Every entry in this file is a machine-learned estimate of what the listed functional would return, not a calculated or measured result. Some random noise has been added.

Applied to Ag on B's site next to Ge on B's site in cubic BAs (F-43m), estimated HSE06 gives the pair binding energy (neutral pair from neutral constituents, > 0 is attractive) as 1.40 eV.
The table lists the estimated HSE06 binding energy (positive if they attract) (between neutral defects) for a complex of Br substituting for O and an interstitial N atom (Br_O–N_i) in beta-Ga2O3 (C2/m, No. 12) as 1.2 eV.
In the case of a Br_C-Scᵢ pair in 4H-SiC, the E_b for neutral pair from neutral constituents (isolated defects minus complex) from estimated HSE06 is 0.4 eV.
The estimated HSE06 functional places the binding energy (positive if they attract) (between neutral defects) for the (Ca_Mo–Te_S) defect complex in molybdenite (MoS2) (P6_3/mmc) at 0.1 eV.
If estimated HSE06 is used for a vacancy–Pt defect pair (V_Si–Pt_Si) in beta-silicon nitride, the resulting binding energy (positive if they attract) (between neutral defects) is 3.2 eV.
System: interstitial Cu next to interstitial Pd in C (Fd-3m); functional: estimated HSE06; association energy (positive if bound) for neutral pair from neutral constituents: 3.4 eV.
Checked the estimated HSE06 Eb for neutral pair from neutral constituents (energy cost of separating the pair) for interstitial C next to interstitial Li in zinc-blende ZnSe (F-43m) and got about 1.80 eV.
For Ti on Si's site next to interstitial Sc in 3C-SiC (F-43m), the estimated HSE06 E$_{bind}$ for neutral pair from neutral constituents (isolated defects minus complex) is 1.0 eV.
Density functional theory with estimated HSE06 puts the E<sub>bind</sub> for neutral defects (isolated defects minus complex) for the (F<sub>i</sub> + v<sub>Cu</sub>) complex in cuprite (Cu<sub>2</sub>O) at 1.1 eV.
For a defect pair of Al at the Zr position and Sb at the O position in baddeleyite (ZrO2), we find the estimated HSE06 pairing energy (energy released on pairing) for neutral pair from neutral constituents to be 3.2 eV.
[estimated HSE06] The association energy (neutral pair from neutral constituents, > 0 is attractive) for a pair made of substitutional tungsten on the indium site and substitutional carbon on the phosphorus site (W(In)–C(P)) in zinc-blende InP is 1.18 eV.
Modelling the oxygen–chromium complex (O_As–Cr_i) in zincblende AsB with estimated HSE06, one finds that the binding energy (positive if they attract) (between neutral defects) is 2.3 eV.
[estimated HSE06] The binding energy (positive if they attract) (between neutral defects) for a vacancy of O next to B on Al's site in α-Al2O3 (R-3c) is 0.96 eV.
Checked the estimated HSE06 binding energy (positive if they attract) (between neutral defects) for a pair made of interstitial O and a Zr-site vacancy in monoclinic ZrO2 (P2_1/c) and got 3.1 eV.
If estimated HSE06 is used for the (Mn_i + B_Ge) complex in rutile GeO2 (P42/mnm), the resulting binding energy for neutral defects (isolated defects minus complex) is 5.37 eV.
Entry for the complex formed by a substitutional Sb impurity at the N site and a B self-interstitial in h-BN: estimated HSE06 pair binding energy for neutral pair from neutral constituents (> 0 is attractive) = 3.5 eV.
